crystal & method & remark & electron Schottky barrier [eV] \\
\hline
MnPt (110) contact on AlGaN2 (100) [wurtzite (11-20)] & ML-r2SCAN+rVV10 with HSE06 band edges & this method failed a lab check & 2.23 \\
R-3m Bi(01-12) on P63/mmc LiO(11-20) & ML-r2SCAN+rVV10 with HSE06 band edges & this method failed a lab check & 1.71 \\
ZrTe3 (10-1) contact on BaF2 (111) & ML-r2SCAN+rVV10 with HSE06 band edges & this method failed a lab check & 3.84 \\
Pd (100) contact on Ge3N4 (10-10) & ML-r2SCAN+rVV10 with HSE06 band edges & this method failed a lab check & 2.28 \\
Nb3Si (100) contact on hexagonal BN (0001) & ML-r2SCAN+rVV10 with HSE06 band edges & this method failed a lab check & 1.89 \\
Nb5N6 (0001) contact on MgI2 (0001) & ML-r2SCAN+rVV10 with HSE06 band edges & this method failed a lab check & 0.10 \\
Ra (111) contact on cubic HfO2 (111) & ML-r2SCAN+rVV10 with HSE06 band edges & this method failed a lab check & 0.45 \\
Cu2GeTe3 (010) contact on SrTiO3 (100) & ML-r2SCAN+rVV10 with HSE06 band edges & this method failed a lab check & 0.87 \\
Al (110) contact on LiI (110) & ML-r2SCAN+rVV10 with HSE06 band edges & this method failed a lab check & 2.47 \\
TiAl3 (112) contact on Ba3P2O8 (0001) & ML-r2SCAN+rVV10 with HSE06 band edges & this method failed a lab check & 2.83 \\
TaSe3 (001) contact on AlAs (110) & ML-r2SCAN+rVV10 with HSE06 band edges & this method failed a lab check & 1.06 \\
NiGe (101) contact on SiO2 (100) (P4_12_12) & ML-r2SCAN+rVV10 with HSE06 band edges & this method failed a lab check & 3.80 \\